# Values estimated by a neural network for materials that may not exist (not calculations)

ML-r2SCAN gives the Mg-Al-Ga compound Mg4Al9Ga7 (Pnma) a reflectance at 650 nm of 75.7 %.